- InZrTe (indium zirconium telluride) (P4/nmm): ML-r2SCAN (remark: without LO-TO splitting) highest optical phonon frequency at Γ 191 cm^-1